Surrogate-model predictions

HfZrO4 (space group Pc), La on the Hf sublattice as a nearest neighbour of the Sr_Zr substitutional defect, an ordered alloy; surrogate HSE06; pair binding energy at total charge -3 -0.21 eV
wurtzite AlN, Mn on Al's site next to Ti on Al's site; estimated HSE06 (remark: shallow levels aren't counted); 0/-1 thermodynamic level (from VBM) 4.03 eV
monoclinic ZrO2, yttrium on the zirconium site paired with a Mn_i interstitial; ML-predicted HSE06; binding energy for Y_Zr(-1) + Mn_i(-1) → Y_Zr–Mn_i(-2) -0.02 eV
molybdenite (MoS2) (space group P63/mmc), Sn occupying one Mo site and Nb substituting for Mo on neighbouring sites; estimated HSE06 (remark: shallow levels aren't counted); CBM-referenced depth of ε(-2/-3) 0.33 eV
zinc-blende InP, nearest-neighbor pair of an extra, interstitial iron atom and a Mg_In substitution; ML-predicted HSE06 (remark: shallow levels aren't counted); energy of the 0/-1 transition above the valence band top 1.35 eV
wurtzite GaN, complex of the Na interstitial and a single Na interstitial at nearest-neighbour separation; surrogate HSE06; binding energy, neutral complex from neutral partners -0.31 eV
β-Ga2O3 (space group C2/m), Mo at a site normally held by Ga paired with substitutional Mo on the Ga site at nearest-neighbour distance; ML-estimated HSE06 (remark: shallow levels aren't counted); distance of the +2/+1 level below the conduction band 1.46 eV
α-Al2O3, Zr at an Al site paired with a C_i interstitial; ML-predicted HSE06; binding energy of the complex formed via Zr_Al(0) + C_i(-2) → Zr_Al–C_i(-2) 1.64 eV